Surrogate-model predictions

| Formula | Theory | Remark | W_sep [J m-2] |
|---|---|---|---|
| Pnma TiSi(001) on P63/mmc Hf(10-11) | estimated r²SCAN+rVV10 | - | 3.58 |
| hexagonal Co(0001) deposited on γ-AgI(111)A | estimated r²SCAN+rVV10 | this method failed a lab check: work of separation | 1.16 |
| Pbam PbZrO3(001) on P4/nmm ThOSe(001) | estimated r²SCAN+rVV10 | - | 0.77 |
| Ta(110)/zinc blende-type SiC(110) | estimated r²SCAN+rVV10 | this method failed its lab check | 4.07 |
| hexagonal Nb4AlC3(0001) deposited on cubic VH2(111) | estimated r²SCAN+rVV10 | - | 3.74 |
| rhombohedral LiPb(11-20) deposited on hexagonal Mg(0001) | estimated r²SCAN+rVV10 | - | 1 |
| tetragonal BaTe2(101) deposited on tetragonal Ba2PbO4(110) | estimated r²SCAN+rVV10 | - | 0.71 |
| bcc V(100) deposited on tetragonal ZrAl3(001) | estimated r²SCAN+rVV10 | - | 3.69 |
| P42/mmc PtS(100) on Fm-3m Cs2PtCl6(111) | estimated r²SCAN+rVV10 | - | 0.67 |
| I-42d MgGeAs2(110) on Pnma BaCu2Se2(100) | estimated r²SCAN+rVV10 | - | 1.16 |
| hexagonal MoS2(0001) deposited on orthorhombic Sc2Te3(001) | estimated r²SCAN+rVV10 | - | 0.26 |
| P42/mnm TiO2(110) on Pnnm OsAs2(101) | estimated r²SCAN+rVV10 | - | 1.05 |